Surrogate-model predictions

According to ML-r2SCAN+rVV10, a cubic RuAl(100)/rhombohedral Zr₃O(0001) stack has a work of separation of 6.1 J/m².
At the ML-r2SCAN+rVV10 level, Pm-3n Nb3Pt(100) on Fm-3m YB12(110) shows a work of separation of 4.9 J/m².
At the ML-r2SCAN+rVV10 level, Pnnm CuSe2(101) on Fm-3m Pb(100) shows a work of separation of 0.7 J/m².
At the ML-r2SCAN+rVV10 level, Pm-3m NiAl(110) on P3121 GeO2(01-11) (remark: this method failed a lab check: work of separation) shows a work of separation of 2.2 J/m².
At the ML-r2SCAN+rVV10 level, a cubic NbC(100)/hexagonal PtSn(101̄1) stack shows a work of separation of 2.2 J/m².
According to ML-r2SCAN+rVV10, a cubic Pd₁₆S₇(110)/cubic Na₂S(110) stack (remark: this method failed a lab check: work of separation) has a work of separation of 1.2 J/m².
At the ML-r2SCAN+rVV10 level, a tetragonal FePt(001)/tetragonal K₂PdCl₄(001) stack (remark: this method failed a lab check: work of separation) shows a work of separation of 0.1 J/m².
At the ML-r2SCAN+rVV10 level, a TiAl3-type NbGa₃(101)/cubic Cu₃Au(100) stack shows a work of separation of 3.2 J/m².
According to ML-r2SCAN+rVV10, an A15 Nb₃Au(100)/tetragonal PdHg(101) stack has a work of separation of 2.9 J/m².
According to ML-r2SCAN+rVV10, a L12 ThRh₃(100)/B2 HoHg(100) stack has a work of separation of 4.3 J/m².
According to ML-r2SCAN+rVV10, a cubic ZrN(100)/tetragonal W₂B(101) stack has a work of separation of 3.3 J/m².
According to ML-r2SCAN+rVV10, a cubic YZn(110)/cubic BP(110) stack (remark: this method failed a lab check: work of separation) has a work of separation of 2.5 J/m².
At the ML-r2SCAN+rVV10 level, Pm-3m NbRh3(110) on Pm-3m HoTl(110) shows a work of separation of 4.2 J/m².
At the ML-r2SCAN+rVV10 level, P6222 NbGe2(10-10) on Cmcm HfTe5(010) shows a work of separation of 1 J/m².
At the ML-r2SCAN+rVV10 level, a hexagonal WB₂(0001)/rhombohedral Ba₃As₂O₈(0001) stack (remark: this method failed a lab check: work of separation) shows a work of separation of 0.5 J/m².
At the ML-r2SCAN+rVV10 level, a hexagonal Sm(0001)/hexagonal Ta₂AlC(0001) stack shows a work of separation of 3.6 J/m².
According to ML-r2SCAN+rVV10, a rhombohedral InSe(0001)/hexagonal SrIn₂P₂(0001) stack has a work of separation of 0.7 J/m².
According to ML-r2SCAN+rVV10, Nb(110) on top of NbC(110) (remark: this method has passed no lab check, and failed one on pairs that react) has a work of separation of 5 J/m².
At the ML-r2SCAN+rVV10 level, an orthorhombic HfSi(001)/rhombohedral Bi(011̄2) stack shows a work of separation of 1.4 J/m².
According to ML-r2SCAN+rVV10, P63/mmc Tc(0001) on Fm-3m AgBr(100) (remark: this method failed a lab check: work of separation) has a work of separation of 1.7 J/m².
At the ML-r2SCAN+rVV10 level, a cubic LaPb₃(100)/hexagonal Ru(101̄1) stack shows a work of separation of 3 J/m².
At the ML-r2SCAN+rVV10 level, a cubic YPt₃(110)/trigonal Pr₂O₂S(0001) stack (remark: this method failed a lab check: work of separation) shows a work of separation of 1.7 J/m².
According to ML-r2SCAN+rVV10, a tetragonal Th₂N₂Te(101)/tetragonal Tb₂O₂Te(101) stack has a work of separation of 2 J/m².
According to ML-r2SCAN+rVV10, a rhombohedral Ca₂Pt₃O₈(0001)/tetragonal Cu₂CdSiTe₄(103) stack has a work of separation of 0.5 J/m².